Approximate values from a learned model (not first-principles results)

ML-r2SCAN meta-GGA gives amorphous Si74La26 oxynitride with 10% N (remark: a learned potential made the glass) an estimated bandgap with tail states of 3.81 eV.
ML-r2SCAN meta-GGA gives a-Al0.31Y0.25Si0.23Sr0.21O1.51 (remark: a learned potential made the glass) an estimated bandgap with tail states of 4.29 eV.